Surrogate-model predictions

When the complex formed by a boron atom occupying a silicon lattice site and a germanium atom occupying a hafnium lattice site in zircon-type HfO4Si is calculated with estimated HSE06 (remark: shallow levels aren't counted), the transition level above valence band (0/-1) is 1.29 eV.
We ran surrogate HSE06 on Cl on O's site next to Na on Sn's site in rutile SnO2 (P42/mnm) (remark: shallow levels aren't counted) and found that its transition level above valence band (+1/0) is 0.86 eV.
When N on O's site next to interstitial Cr in monoclinic HfO2 (P21/c) is calculated with ML-HSE06 (remark: shallow levels aren't counted), the transition level above valence band (-2/-3) is 5.64 eV.
When Au on Si's site next to Au on Si's site in diamond cubic Si (Fd-3m) is calculated with ML-estimated HSE06 (remark: shallow levels aren't counted), the transition level above valence band (-1/-2) is 0.98 eV.